Estimates from a network trained on simulations (not first-principles results)

ML-r2SCAN with HSE06 band edges run on anti-bixbyite magnesium nitride, substitutional C on the N site (C_N), in the growth environment that most promotes this defect (remark: further charges may be stable) finished: defect formation energy at mid-gap = 1.93 eV
ML-r2SCAN+rVV10 with HSE06 band edges run on MgBeSe2 in I-42d, Be-on-Mg antisite (Be_Mg), in the growth environment that most promotes this defect (remark: further charges may be stable) finished: defect formation energy at mid-gap = 0.19 eV
an ML model of the study of a defect (r2SCAN+rVV10, against HSE06's band edges) run on Ca5Al2Sb6 in Pbam, interstitial H (H_i) (remark: further charges may be stable) finished: defect formation energy for a midgap Fermi level, minimized over the allowed atomic chemical potentials = 1.18 eV
ML-r2SCAN with HSE06 band edges run on orthorhombic perovskite InPrO3, germanium-for-praseodymium substitution, in the growth regime where the defect forms most readily (remark: further charges may be stable) finished: defect formation energy at mid-gap = 1.73 eV
ML-r2SCAN with HSE06 band edges run on chalcopyrite BeGeAs2, As self-interstitial (As_i), in the growth environment that most promotes this defect (remark: further charges may be stable) finished: defect formation energy at mid-gap = 3.92 eV
ML-r2SCAN with HSE06 band edges run on RbK2AlAs2 in Ibam, K vacancy, in the growth that favours it most (remark: further charges may be stable) finished: defect formation energy at mid-gap = 0.12 eV
ML-r2SCAN with HSE06 band edges run on KTmO2 in R-3m, Tm-site vacancy (V_Tm), in the growth environment that most promotes this defect (remark: further charges may be stable) finished: defect formation energy at mid-gap = 1.09 eV
ML-r2SCAN with HSE06 band edges run on BaSi6ON8 in Imm2, substitutional K on the Ba site (K_Ba), in the growth environment that most promotes this defect (remark: further charges may be stable) finished: defect formation energy at mid-gap = 0.08 eV
an ML model of the study of a defect (r2SCAN, against HSE06's band edges) run on Tl2YbP4O12 in I-4, interstitial Ag (Ag_i) (remark: further charges may be stable) finished: defect formation energy for a midgap Fermi level, minimized over the allowed atomic chemical potentials = 1.99 eV
ML-r2SCAN with HSE06 band edges run on Ca4ThMoN6 in R-3m, N vacancy, in the growth that favours it most (remark: further charges may be stable) finished: defect formation energy at mid-gap = -0.52 eV
ML-r2SCAN+rVV10 with HSE06 band edges run on InBAlSb3 in Imm2, B-on-In antisite (B_In), in the growth environment that most promotes this defect (remark: further charges may be stable) finished: defect formation energy at mid-gap = 1.76 eV
ML-r2SCAN with HSE06 band edges run on SrLa2Nb2O9 in Cmc21, Sr on La's site, in the growth that favours it most (remark: further charges may be stable) finished: defect formation energy at mid-gap = 0.23 eV